| Compound | Space group | Functional | Result |
|---|---|---|---|
| tetragonal Cu₂TcSbC | No. 123 | ML-r²SCAN | magnetization M 0.00 μB per atom |
| tetragonal Hf₆B₂N | No. 136 | ML-r²SCAN | imaginary part of the dielectric constant due to interband transitions at 0.5 eV 50 |
| hexagonal Dy₃CuSiS₇ | No. 173 | ML-r²SCAN | F_vib including zero-point energy at 50 K 40 meV/atom |
| orthorhombic SrTb₂O₄ | No. 62 | ML-r²SCAN | energy separation between the two highest valence bands 0.00 eV |